Rough figures, taken from calculations and perturbed at random

approximate HSE06 run on wurtzite AlN in P6₃mc, Be(Al)-S(N) associate (remark: at or just beyond a band edge in HSE06) finished: transition level above valence band (0/-1) = 5.91 eV
approximate HSE06 run on bixbyite O₃Sc₂ in Ia3̄, interstitial nickel (Niᵢ) diffusion, net charge 0 finished: migration barrier (in all three dimensions) = 0.55 eV
approximate HSE06 run on alpha-quartz O₂Si, Ge(Si)-V(O) associate (remark: Ge_Si–v_O(+2) may not be converged) finished: binding energy (positive if they attract) (Fermi level at the valence band's top) = 0.29 eV
approximate HSE06 run on wurtzite GaN, As(N)-C(N) associate finished: binding energy (positive if they attract) (As_N(0) + C_N(0) → As_N–C_N(0)) = 0.44 eV
approximate HSE06 run on baddeleyite-type HfO₂, F(O)-V(Hf) associate (remark: the host may rearrange around F_O–v_Hf(-1)) finished: transition level above valence band (-1/-3) = 2.08 eV
approximate r2SCAN run on zinc-blende AlAs in F4̄3m, interstitial iron (Feᵢ) diffusion, net charge 0, unpaired electrons: 2 finished: migration barrier (in all three dimensions) = 0.85 eV
approximate HSE06 run on C in Fd3̄m, V(C)-Hᵢ associate finished: binding energy (positive if they attract) (v_C(-1) + H_i(-1) → v_C–H_i(-2)) = 5.26 eV
approximate HSE06 run on anatase TiO2 in I41/amd, F on O's site next to Nb on Ti's site finished: binding energy (positive if they attract) (between neutral defects) = -0.03 eV
approximate r2SCAN run on bcc Nb in Im3̄m, gallium–vacancy pair moving on the niobium sublattice finished: migration barrier (in all three dimensions) = 0.71 eV
approximate r2SCAN run on Rh in Fm-3m, Cu migration by the vacancy mechanism, fcc, on Rh's site, paired with a vacancy of Rh finished: migration barrier (in all three dimensions) = 1.76 eV
approximate HSE06 run on rhombohedral AlLaO₃, Ca(La)-Hf(Al) associate finished: binding energy (positive if they attract) (Ca_La(0) + Hf_Al(+1) → Ca_La–Hf_Al(+1)) = 0.1 eV
approximate r2SCAN run on bixbyite O₃Y₂ in Ia3̄, interstitial sulfur (Sᵢ) diffusion, doubly positive finished: migration barrier (in all three dimensions) = 0.86 eV
approximate HSE06 run on beta-N₄Si₃ in P6₃/m, C(N)-Si(N) associate finished: binding energy (positive if they attract) (between neutral defects) = 4.35 eV
approximate HSE06 run on ordered Hf₀.₅Zr₀.₅O₂ in Pc, C(O)-La(Hf) associate, chemically ordered alloy (remark: the host may rearrange around C_O–La_Hf(+5); C_O–La_Hf(+5) may not be converged; the host may rearrange around C_O(+6); C_O(+6) may not be converged) finished: binding energy (positive if they attract) (C_O(+6) + La_Hf(-1) → C_O–La_Hf(+5)) = 1.43 eV
approximate HSE06 run on α-Al₂O₃ in R3̄c, Si(Al)-V(O) associate (remark: Si_Al–v_O can rearrange into a lower defect) finished: binding energy (positive if they attract) (Si_Al(+1) + v_O(+1) → Si_Al–v_O(+2)) = -0.79 eV
approximate HSE06 run on wurtzite ZnO in P63mc, Al on Zn's site next to Li on Zn's site (remark: a level of Li_Zn(0) may be missing; Li_Zn probably holds its hole too weakly here) finished: binding energy (positive if they attract) (between neutral defects) = 2.74 eV
approximate HSE06 run on orthorhombic N₂OSi₂ in Cmc2₁, interstitial nickel (Niᵢ) diffusion, singly positive, unpaired electrons: 1 finished: migration barrier (along [0 0 1]) = 0.5 eV
approximate HSE06 run on cuprite (Cu₂O), N(O)-V(Cu) associate finished: binding energy (positive if they attract) (N_O(0) + v_Cu(-1) → N_O–v_Cu(-1)) = -0.08 eV
approximate HSE06 run on zinc-blende TeZn, Cl(Te)-Hᵢ associate (remark: the host may rearrange around Cl_Te–H_i(-2); at or just beyond a band edge in HSE06) finished: transition level above valence band (0/-2) = 2.7 eV
approximate r2SCAN run on NiSi in Pnma, Mg migration by the vacancy mechanism, orthorhombic, on Ni's site, paired with a vacancy of Ni (remark: 2 of the search's elastic bands or relaxations gave no result, which could hide a lower path) finished: migration barrier (along [0 1 0]) = 2.58 eV
approximate HSE06 run on Ge-I, C(Ge)-C(Ge) associate finished: transition level above valence band (0/-1) = 1.2 eV
approximate HSE06 run on β-Ga2O3 in C2/m, Mg on Ga's site next to S on O's site finished: binding energy (positive if they attract) (Mg_Ga(-1) + S_O(0) → Mg_Ga–S_O(-1)) = -0.16 eV
approximate HSE06 run on monoclinic O₂Zr in P2₁/c, N(O)-Sc(Zr) associate finished: transition level above valence band (+1/-2) = 2.27 eV
approximate HSE06 run on hexagonal La2O3 in P-3m1, N on O's site next to Zr on La's site finished: transition level above valence band (+3/0) = 2.53 eV